At the ML-r²SCAN+rVV10 level, a film of In(101) on HfW2(111) shows a contact potential difference (CPD) of -1.04 eV. According to ML-r²SCAN+rVV10, a film of Y2C(0001) on body-centered cubic W(111) has a contact potential difference (CPD) of -0.39 eV. According to ML-r²SCAN+rVV10, a film of ZrIr3(110) on Zr2InN(0001) has a contact potential difference (CPD) of 0.21 eV. According to ML-r²SCAN+rVV10, I41/amd Sn(110) on Pm-3m AuZn(111) has a contact potential difference (CPD) of -0.08 eV. At the ML-r²SCAN+rVV10 level, Fd-3m Pd13Te3(100) on I4/mcm Mo5Si3(100) shows a contact potential difference (CPD) of 0.53 eV. According to ML-r²SCAN+rVV10, Im-3m Na(110) on Pm-3m LaCd(100) has a contact potential difference (CPD) of -0.52 eV. According to ML-r²SCAN+rVV10, a film of Ti9Se2(010) on CuTe(001) has a contact potential difference (CPD) of -0.68 eV. According to ML-r²SCAN+rVV10, a film of Mo2N(001) on NiTe2(0001) has a contact potential difference (CPD) of -0.99 eV. At the ML-r²SCAN+rVV10 level, a film of Pd2Si(0001) on hexagonal NbN(10-12) shows a contact potential difference (CPD) of 0.67 eV. According to ML-r²SCAN+rVV10, a film of HfN(100) on Ti3Ge(110) has a contact potential difference (CPD) of -1.52 eV. At the ML-r²SCAN+rVV10 level, a film of Sr2Ru3O10(100) on Mg(0001) shows a contact potential difference (CPD) of 0.27 eV. At the ML-r²SCAN+rVV10 level, a film of MgCu2(100) on HoTe(100) shows a contact potential difference (CPD) of 0.99 eV.